Surrogate-model predictions

compound & theory & remark & ideal work of separation [J m-2] \\
\hline
La(111) coating on ZnF2(110) (rutile structure) & estimated r2SCAN+rVV10 & this method failed a lab check: a work of adhesion's change between two substrates & 2.15 \\
tetragonal WSi2(101) on antifluorite Rh2P(100) & estimated r2SCAN+rVV10 & - & 4.97 \\
Pm-3m MgPd(111) on F-43m AlAs(111)B & estimated r2SCAN+rVV10 & this method failed a lab check: work of separation & 2.26 \\
P63/mmc C(0001) on C2/c Cu6Sn5(110) & estimated r2SCAN+rVV10 & - & 0.42 \\